ML-r2SCAN predicts that Y₃VPd₁₂ (#123) has a Curie-Weiss temperature θ_CW of -17 K.
ML-r2SCAN with spin–orbit coupling predicts that K₂NiIO₆ (#156) has a valence-band spin-splitting coefficient α of 0.0754 eV Å.
ML-r2SCAN+rVV10 with HSE06 band edges predicts that Fm-3m VH2(111) on Pnma SrIn2O4(100) (remark: this method failed a lab check) has a p-type barrier height of 3.04 eV.
ML-r2SCAN predicts that Zn₃RhGa₂ (#123) has a lowest bare plasma energy over all polarisations of 5.74 eV.
ML-r2SCAN+rVV10 gives Cu(111) on Li2CO3(001) (zabuyelite structure) a film–substrate separation of 2.60 Å.
ML-r2SCAN shifted to the HSE06 gap with spin–orbit coupling gives Tl₂CdGeTe₄ (#121) an ideal solar conversion efficiency of a 0.5 micron thick PV cell without phonon-assisted absorption of 10.7 %.
ML-r2SCAN+U predicts that Ca₃Mo₄O₁₂ (#148) has an effective electron mass in the c direction of 1.91 m_0.
ML-r2SCAN gives La₂MgFe₃Sb₄ (#189) a resistivity × MFP along the best axis of 38.3 ×10⁻¹⁶ Ω m².
ML-HSE06 gives Rb₃CoGeSb₆S₁₅ (#2) a predicted minimum direct band gap with spin-orbit coupling of 2.14 eV.
ML-r2SCAN predicts that Hf₂MoPd (#225) has a magnetic moment of 0.000 μ_B/atom.
ML-PBEsol+U predicts that Sr₃Zn₄PdF₁₆ (#107) has a highest piezoelectric harvester figure of merit of 0.39 GPa.
ML-r2SCAN gives K₂UO₄ (#139) a hole effective mass along the c axis of 2.58 m_0.
ML-r2SCAN predicts that ScZrNi6 (Pmm2) has an elastic tensor component C44 of 62.7 GPa.
ML-r2SCAN gives Ba₄In₁₇CuAg₃Pt₄ (#164) a luminous transmittance of a 10 nm thick film of 23.9 %.
ML-r2SCAN gives CaAcGa₃OS₆ (#4) a Poisson's ratio (μ) of 0.284.
ML-r2SCAN+rVV10 shifted to the HSE06 gap predicts that C12H6O4 (C2/c) has a predicted excess of the optical onset over the energy gap of 0.083 eV.
ML-r2SCAN gives Ti₂MoGa (#123) an elastic tensor component C12 of 120 GPa.
ML-r2SCAN+rVV10 predicts that La4SbS3 (Cmmm) has an ε″ (interband, 1.25 eV) of 4.47.
ML-r2SCAN gives Ba₂Sr₃Ca₄In₆Se₁₈ (#12) (at 300 K) a κ_L along c of 0.72 W/m-K.
ML-r2SCAN gives Ho2Mn4Nb3Mo (P1) an elastic tensor component C13 of 61 GPa.
ML-HSE06 gives K₂BeTe₂ (#72) a predicted minimum direct band gap with spin-orbit coupling of 3.30 eV.
ML-HSE06 predicts that SrVSiO₅ (#15) has a μ_0M_s of 0.012 T.
ML-r2SCAN with spin–orbit coupling predicts that Y₂O₂S (#15) has a valence-band spin-splitting coefficient α of 0.0000 eV Å.
ML-r2SCAN predicts that Ba₂IrGa₂ (#12) has a Pugh's ratio B/G of 2.27.